Predictions of a model fitted to DFT.

ML-r2SCAN meta-GGA run on TiNi2Si in No. 63, (100)-oriented surface finished: surface energy = 2.56 J/m²
ML-r2SCAN+rVV10 with HSE06 band edges run on BaNiO3(11-20) with a MgO(100) overlayer finished: valence offset (film less substrate) = 0.97 eV
ML-r2SCAN meta-GGA run on NaMgV2Ga2O6 in F-43m, (110) surface finished: work function = 3.35 eV
ML-r2SCAN+U run on HfPtBa2O6 in No. 194 finished: formation energy = -2.77 eV per atom
ML-r2SCAN+rVV10 run on Rb3Tl3PbCl8 in Pnnm finished: electron effective mass = 0.70 electron masses
ML-r2SCAN+rVV10 run on amorphous Ge28Sb12Si50As10 (remark: a learned potential made the glass) finished: formation energy = 0.17 eV/atom
ML-DD-RSH-CAM run on Be2Ge2AsP3 in No. 5, arsenic-site vacancy (remark: further charges may be stable) finished: transition level above valence band (0/-1) = 0.97 eV
ML-r2SCAN meta-GGA run on Ba2YSbO6 in C2/m finished: electron effective mass = 0.48 electron masses
ML-r2SCAN meta-GGA run on Ti3Pd5 on Cd2SeTe(001) finished: interface energy = 0.35 J/m²
ML-r2SCAN meta-GGA run on Pd2S3 in No. 163 finished: predicted band gap = 0.00 eV
ML-r2SCAN+rVV10 run on K–Si–B–Na–O glass (18.9 at.% K, 16.2 at.% Si, 6.5 at.% B, 4.6 at.% Na and 53.8 at.% O) (remark: a learned potential made the glass) finished: Young's modulus = 30.8 GPa
ML-HSE06 with spin–orbit coupling run on junction between AlxGa1−xP (x = 0.1875) and GaAs, coherently strained to (110)-oriented AlAs0.4375P0.5625 (remark: this method failed a lab check) finished: electron barrier from the first layer into the second = -0.03 eV
ML-r2SCAN+rVV10 with HSE06 band edges run on ZnFeCrSiTe4 in No. 82, zinc-on-iron antisite, growth conditions giving the lowest defect formation energy (remark: further charges may be stable) finished: formation energy with Fermi level in mid gap = 0.36 eV
ML-HSE06 with spin–orbit coupling run on junction between In0.6875Al0.1875Ga0.125P and CdSe, coherently strained to (001)-oriented GaAs (remark: this method failed a lab check) finished: electron barrier from the first layer into the second = -0.77 eV
ML-r2SCAN+rVV10 with HSE06 band edges run on film of Cu15Si4(100) on InGaZnO4(11-20) (remark: this method failed a lab check) finished: electron barrier = 0.18 eV
ML-r2SCAN meta-GGA run on Si–Ta–Ti–O–N glass (32.1 at.% Si, 2.5 at.% Ta, 1.4 at.% Ti, 44.7 at.% O and 19.2 at.% N) (remark: a learned potential made the glass) finished: predicted gap with tail states = 2.27 eV